Estimated by a model fitted to DFT

* α-Al2O3, O on Al's site next to interstitial H: surrogate HSE06 (remark: shallow levels aren't counted) ε(0/-1) − E_V 4.34 eV